Crystal  Space group  System  Functional  Remark  Result
Al0.125Ga0.875As0.625Sb0.375/In0.5Al0.5As0.25P0.75 on InP(001)  -  -  ML-HSE06 with spin–orbit coupling  this method failed a lab check  conduction band lineup (second layer measured from the first layer) 0.23 eV
orthorhombic Ga4 Mn5 Pr2 Rh2 Th2  No. 71  -  ML-r2SCAN meta-GGA  -  formation enthalpy -0.53 eV atom⁻¹
amorphous Mg₀.₆₄Ti₀.₂₇Ta₀.₀₉Ox  -  -  an ML model of a learned potential  -  dens. 4.22 g/cm3
CsY10N4I18  P-1  -  ML-HSE06 hybrid DFT  -  estimated energy gap 0.48 eV
tetragonal Al4 As2 Cs1 Ir8 Zn2  No. 123  -  ML-r2SCAN meta-GGA  -  bulk modulus B 95 GPa
amorphous As11Ag27Se62  -  -  ML-r2SCAN+rVV10  a learned potential made the glass  formation energy per atom 0.00 eV atom⁻¹
amorphous In₀.₆₅Sn₀.₂₄W₀.₁₁Ox  -  -  ML-r2SCAN meta-GGA  a learned potential made the glass  total dielectric constant (electronic + ionic) 16.4
rhombohedral Ca1 Mg2 Ni9  No. 166  (0001) surface  ML-r2SCAN meta-GGA  -  vacuum work function 3.30 eV
gallium nitride/a-Tm₂Hf₂O₇ interface  -  -  ML-r2SCAN with hybrid band edges  a learned potential made the glass; this method failed a lab check; 4f levels left out  conduction band lineup (insulator measured from the semiconductor) 1.73 eV
Zr18Si12Rh5N20  I4/mmm  -  ML-r2SCAN meta-GGA  -  bulk resistivity at room temperature 38.0 μΩ·cm
monoclinic H7 Na2 Rb1 Si1  No. 3  -  ML-r2SCAN meta-GGA  -  electronic part of the relative permittivity (εel) 2.78
tetragonal Bi2 Cl1 Gd1 O4  No. 123  (114) surface, from the bulk band edges  ML-r2SCAN meta-GGA  -  VBM depth below vacuum 5.89 eV
monoclinic As3 Ni2  No. 15  -  ML-r2SCAN meta-GGA  -  modulus of elasticity in shear 58 GPa
triclinic Br30 Li6 Pb9 Pd2  No. 2  -  ML-r2SCAN+rVV10  -  formation enthalpy -1.13 eV atom⁻¹
CsS(101) covered by barium bromide (100)  -  -  ML-r2SCAN+rVV10  this method failed a lab check  interface separation energy 0.31 J m-2
hexagonal Ca1 O4 Ta2  No. 187  (112̄2) surface  ML-r2SCAN meta-GGA  -  VBM depth below vacuum 3.36 eV
triclinic Ge1 Mn1 O24 P6 Ti3  No. 1  -  ML-r2SCAN+U  -  formation enthalpy -2.66 eV atom⁻¹
C4H8N2O2  P1  -  ML-r2SCAN+rVV10  -  effective mass of a hole (m*h) 5.5 m_0
amorphous SiO₂–HfO₂ dielectric stack incorporating a layer of Be–Sr–O with cation fractions of 50% Be and 50% Sr  -  -  ML-r2SCAN meta-GGA  a learned potential made the glass; this method failed a lab check; the HfO2 is largely crystalline  ΔVt -0.661 V
CdAl8B14  P-6m2  -  ML-r2SCAN meta-GGA  -  unscreened plasma frequency 6.07 eV
monoclinic Ag2 Cd1 S2 Se2 Si1  No. 5  P replacing S  ML-HSE06 hybrid DFT  further charges may be stable  acceptor ionization energy (0/-1) 0.83 eV
tetragonal Ga1 Ru5 Sc2 Si2  No. 99  (100) surface  ML-r2SCAN meta-GGA  -  r²SCAN adsorption energy of NH₃ -1.22 eV
GaAs0.75P0.25/Si0.875Sn0.125 on In0.6875Ga0.3125P(001)  -  -  ML-HSE06 with spin–orbit coupling  this method failed a lab check  valence band lineup (first layer measured from the second layer) -0.10 eV
strontium hafnate (101) grown on ZnPtF₆(112̄0)  -  -  ML-r2SCAN+rVV10 with HSE06 band edges  -  valence band lineup (film measured from the substrate) 1.55 eV